At the ML-r2SCANh level, NiZnIn4Si2N8 (Pc) shows a total (electronic + ionic) dielectric constant of 11.
According to ML-r2SCAN and PBEsol+U, Bi2TeS2 (P21/c) has a total (electronic + ionic) dielectric constant of 60.
At the ML-r2SCAN level, Bi2Si2O7 (R-3c) shows a total (electronic + ionic) dielectric constant of 23.
At the ML-r2SCANh level, Tb2MgTiO6 (P21/c) shows a total (electronic + ionic) dielectric constant of 23.
According to ML-r2SCAN, BiAl72O72N23 (P3m1) has a total (electronic + ionic) dielectric constant of 9.
According to ML-r2SCAN and HSE06, SrCuAlSe3 (P21/m) has a total (electronic + ionic) dielectric constant of 14.
According to ML-r2SCAN and r2SCAN+rVV10, ordered Hg0.5Cd0.5Te (P-4m2) has a total (electronic + ionic) dielectric constant of 17.
At the ML-PBE0 level, KScSi2O6 (R-3) shows a total (electronic + ionic) dielectric constant of 8.
According to ML-r2SCAN, Cs2HgSnS4 (P1) has a total (electronic + ionic) dielectric constant of 9.
According to ML-r2SCAN, MgSe2 (Pa-3) has a total (electronic + ionic) dielectric constant of 10.
At the ML-r2SCAN+U, with HSE06's ε∞ level, Pb2EuAl3O8 (P21) shows a total (electronic + ionic) dielectric constant of 16.
According to ML-r2SCAN, Gd2GaPO7 (Imma) has a total (electronic + ionic) dielectric constant of 19.